These calculated values have been blurred a little, so none is exact

1. monoclinic HfO₂ (#14), nearest-neighbor Mg_Hf–V_O pair: approximate HSE06 pair binding energy (isolated defects minus complex) for Mg_Hf[2−] + V_O[2+] → (Mg_Hf-V_O)[0] 1.79 eV
2. 4H-SiC, nearest-neighbor Cᵢ–Oᵢ pair: approximate HSE06 pair binding energy (isolated defects minus complex) for neutral defects 2.24 eV